Surrogate-model predictions

Q: What does ML-r²SCAN+rVV10 give for a MoN(11$\bar{2}$0) [P6$_3$mc]/ZrIr$_3$(111) [Pm$\bar{3}$m] junction?
A: The interface separation energy is 4.48 J/m2.

Task: estimate the ML-r²SCAN+rVV10 result for RuAl(110) on Li2CO3(001) (zabuyelite structure) (remark: this method failed a lab check: a work of adhesion's change between two substrates).
Answer: work of interfacial separation per unit area 0.39 J/m2

Q: What does ML-r²SCAN+rVV10 give for a FePt(001) [P4/mmm]/SnS(100) [Pnma] junction (remark: this method failed a lab check: work of separation)?
A: The interface separation energy is 2.38 J/m2.

Task: estimate the ML-r²SCAN+rVV10 result for the interface between RuAl(110) and C49-type HfSi$_2$(111) (remark: this method has passed no lab check, and failed one on pairs that react).
Answer: work of interfacial separation per unit area 4.15 J/m2

Task: estimate the ML-r²SCAN+rVV10 result for Pm-3m TiIr3(100) on P63mc BeO(10-10) (remark: this method failed a lab check: work of separation).
Answer: interface separation energy 1.63 J/m2

Task: estimate the ML-r²SCAN+rVV10 result for I41/amd YSi2(001) on Pnma NdScO3(101) (remark: this method failed a lab check: work of separation).
Answer: interface separation energy 1.45 J/m2

Task: estimate the ML-r²SCAN+rVV10 result for I4/mcm Ta2Si(211) on Fm-3m NdTe(100).
Answer: interface separation energy 1.85 J/m2

Q: What does ML-r²SCAN+rVV10 give for a CoGa$_3$(001) [P4$_2$/mnm]/TiNiSn(110) [F$\bar{4}$3m] junction (remark: this method failed a lab check: work of separation)?
A: The interface separation energy is 2.9 J/m2.

Task: estimate the ML-r²SCAN+rVV10 result for Fm-3m RbBr(110) on Pnma BaCl2(100).
Answer: interface separation energy 0.32 J/m2

Q: What does ML-r²SCAN+rVV10 give for the interface between RuAl(110) and ζ-Fe2N-type V$_2$C(111) (remark: this method has passed no lab check, and failed one on pairs that react)?
A: The work of interfacial separation per unit area is 3.94 J/m2.

Q: What does ML-r²SCAN+rVV10 give for Fd-3m Si(100) on Cmc21 Bi2SiO5(100)?
A: The interface separation energy is 3.12 J/m2.

Q: What does ML-r²SCAN+rVV10 give for the interface between Pb(001) and FeSi-type CoSi(001) (remark: this method has passed no lab check, and failed one on pairs that react)?
A: The work of interfacial separation per unit area is 1.54 J/m2.

Task: estimate the ML-r²SCAN+rVV10 result for a Ca$_3$SiO(110) [Pnma]/KLuS$_2$(0001) [R$\bar{3}$m] junction.
Answer: interface separation energy 0.9 J/m2

Task: estimate the ML-r²SCAN+rVV10 result for a SrCN$_2$(01$\bar{1}$2) [R$\bar{3}$m]/SrGd$_2$O$_4$(001) [Pnma] junction.
Answer: interface separation energy 0.92 J/m2

Task: estimate the ML-r²SCAN+rVV10 result for a PtGe$_2$(110) [Pnnm]/WB(001) [I4$_1$/amd] junction.
Answer: interface separation energy 1.98 J/m2

Task: estimate the ML-r²SCAN+rVV10 result for the interface between RuAl(110) and CrB-type VB(111) (remark: this method has passed no lab check, and failed one on pairs that react).
Answer: work of interfacial separation per unit area 4.68 J/m2